{"formula": "Ga2UO6", "sg": "No. 15", "xc": "ML-r2SCAN+rVV10 shifted to the HSE06 gap", "direct-transition absorption onset at α = 10 × 10⁴ cm⁻¹ [eV]": 4.73}